ML-DFT-r2SCAN gives YFeC2 in Amm2 an ω_max of 1367 cm⁻¹.

ML-DFT-r2SCAN predicts that Ca₃Pt₂Si₂ in Immm, No. 71 has an ω_max of 382 cm⁻¹.

ML-r²SCAN+rVV10 gives MgSn(NH₃)₂(OH)₆ in Pnma, No. 62 an ω_max of 3646 cm⁻¹.

ML-DFT-r2SCAN gives Ga₂Si₂O₇ in P2₁/c, No. 14 an ω_max of 1204 cm⁻¹.

ML-DFT-r2SCAN predicts that Cs₂ZrF₆ in P3̄m1, No. 164 has an ω_max of 587 cm⁻¹.

ML-DFT-r2SCAN gives AlVO₄ in Cmmm, No. 65 an ω_max of 892 cm⁻¹.

ML-DFT-r2SCAN predicts that K₂ZrF₆ in P3̄m1, No. 164 has an ω_max of 608 cm⁻¹.

ML-r²SCAN+rVV10 gives CaAgNbSe₄ in Cmcm, No. 63 an ω_max of 336 cm⁻¹.

ML-r²SCAN+U gives CaPtWO₆ in P4₂nm, No. 102 an ω_max of 858 cm⁻¹.

ML-DFT-r2SCAN gives Ba₈Pt₃As in R3̄m, No. 166 an ω_max of 146 cm⁻¹.

ML-DFT-r2SCAN gives Au₂GaIn in Fm3̄m, No. 225 an ω_max of 152 cm⁻¹.

ML-DFT-r2SCAN gives V₂GaN in P6₃/mmc, No. 194 an ω_max of 649 cm⁻¹.

ML-DFT-r2SCAN predicts that Na₄Si₂S₆ in C2/m, No. 12 has an ω_max of 616 cm⁻¹.

ML-DFT-r2SCAN predicts that HfSnO₄ in P2/c, No. 13 has an ω_max of 776 cm⁻¹.

ML-DFT-r2SCAN gives ScInGa2Fe in Imma an ω_max of 285 cm⁻¹.

ML-DFT-r2SCAN gives La₈ThZr₃O₂₀ in P1̄, No. 2 an ω_max of 671 cm⁻¹.

ML-DFT-r2SCAN gives MoWSe₂SO in P1̄, No. 2 an ω_max of 657 cm⁻¹.

ML-DFT-r2SCAN predicts that AgLuW₂O₈ in Cm, No. 8 has an ω_max of 958 cm⁻¹.

ML-DFT-r2SCAN gives BaTa₂O₆ in Pnma, No. 62 an ω_max of 908 cm⁻¹.

ML-r²SCAN+rVV10 predicts that Rb₃K₃Sn₂O₃I₄ in P3̄m1, No. 164 has an ω_max of 622 cm⁻¹.

ML-DFT-r2SCAN predicts that Pd₂Rh₃Zn₃ in Immm, No. 71 has an ω_max of 245 cm⁻¹.

ML-DFT-r2SCAN predicts that SrCa₃Ge₂ in Pmc2₁, No. 26 has an ω_max of 225 cm⁻¹.

ML-DFT-r2SCAN predicts that Ba3B2N4 in Pm-3m has an ω_max of 1797 cm⁻¹.

ML-DFT-r2SCAN predicts that NaB₆ in P6/mmm, No. 191 has an ω_max of 1231 cm⁻¹.